Machine-learning estimates, not calculations

Compound & Symmetry & Case & Theory & Migration barrier [eV] \\
\hline
bixbyite yttria & Ia-3 & Ar interstitial migration, neutral charge state & surrogate HSE06 & 1.68 \\